{"formula": "Rh(111) bonded to rock salt-type TaN(110)", "xc": "ML-r²SCAN+rVV10", "remark": "this method failed a lab check", "work of separation [J/m²]": 4.8}